Formula & Symmetry & System & Method & Remark & Result \\
\hline
SrPtGa$_2$Ge & No. 44 & - & ML-DFT-r2SCAN & - & formation energy -0.70 eV/atom \\
Sr$_{14}$TiV$_2$Co$_7$O$_{30}$ & No. 71 & neutral missing O atom, O-rich & ML-r²SCAN+U & - & formation enthalpy 1.77 eV \\
Al$_{0.8}$Ta$_{0.2}$O$_{1.03}$N$_{0.44}$/GaN stack & - & - & ML-r²SCAN with hybrid band edges & a learned potential made the glass; this method failed a lab check & conduction band offset (CBO, the insulator relative to the semiconductor) 1.67 eV \\
K8Pd3H8 & C2/m & (101) surface, from the bulk band edges & ML-DFT-r2SCAN & - & valence band maximum below the vacuum level 2.54 eV \\
F-43m BP(100) on I41/a SrWO4(001) & - & - & ML-r²SCAN+rVV10 with HSE06 band edges & - & hole barrier from the film into the substrate 4.25 eV \\
P$_2$S$_7$ & No. 14 & - & ML-r²SCAN+rVV10 & - & elastic shear modulus 6.7 GPa \\
Ni$_2$TaSi & No. 62 & - & ML-DFT-r2SCAN & - & bulk modulus K 235 GPa \\
ZrCrSi$_2$ & No. 55 & neutral missing Zr atom, Zr-rich & ML-DFT-r2SCAN & - & formation enthalpy 3.84 eV \\
a-As$_{26}$Si$_{12}$Ga$_{11}$Te$_{39}$Se$_{12}$ & - & - & ML-r²SCAN+D3 & a learned potential made the glass & formation energy E$_f$ -0.07 eV/atom \\
Ca$_3$Mg$_3$Te$_2$O$_{12}$ & No. 230 & antisite Mg on the Te sublattice & ML-r²SCAN with HSE06 band edges & further charges may be stable & acceptor ionization energy (0/-) 1.57 eV \\
Ti5Ni4Te6IrPt18 & Cm & (110) surface & ML-DFT-r2SCAN & - & work function φ 4.64 eV \\
Y$_3$Ho$_7$S$_{11}$ & No. 134 & - & ML-DFT-r2SCAN & without LO-TO splitting & highest optical phonon frequency at Γ 335 cm⁻¹ \\
monolayer MoSSe (Se side down) on a Cd (0001) electrode & - & - & ML-r²SCAN+rVV10 with HSE06 band edges & this method failed a lab check & n-SBH 0.49 eV \\
SiCuS$_2$ & No. 62 & Cu self-interstitial, in the growth that favours it most & ML-r²SCAN with HSE06 band edges & further charges may be stable & defect formation enthalpy with the Fermi energy at midgap 1.28 eV \\
(10$\bar{1}$0) SrCu$_2$Pt$_3$ surface & No. 191 & - & ML-DFT-PBEsol & - & γ$_{surf}$ 1.64 J/m2 \\
(112) TiTa$_2$C surface & No. 129 & - & ML-DFT-r2SCAN & - & work function φ 3.95 eV \\